ML estimates for known or invented materials (not calculations):

Ba0.5Ca0.5ZrO3/BaZrO3 on NaNbO3(001) by an ML model of a dielectric-dependent hybrid + SOC (remark: this method failed a lab check) → VBM of Ba0.5Ca0.5ZrO3 relative to BaZrO3 -0.07 eV
amorphous Sn83In17 oxide by ML-r²SCAN (remark: a learned potential made the glass) → low-frequency dielectric constant 14.9
AtBi2HoO4 (P4/mmm) by ML-r²SCAN → G 41.2 GPa
BBr8Cs5F8Os2 (Fmmm) by ML-r2SCAN+rVV10 → hole effective mass mh* 5.6 m0
Ba3TiO5 (I212121) by ML-r²SCAN → r2SCAN-BTE orientationally averaged lattice thermal conductivity at 300 K in the isotopically pure limit 1.19 W/(m K)
Y2CoPdO6 (P21/c) by ML-r2SCAN+U → predicted electronic band gap 1.47 eV
SbSe13Ti6Zn3 (P4/nmm) by ML-r²SCAN (remark: without LO-TO splitting) → ω_max(Γ) 299 1/cm
non-crystalline Ge0.18Sb0.3Se0.45S0.07 by ML-r2SCAN+D3 (remark: a learned potential made the glass) → form. energy -0.13 eV/atom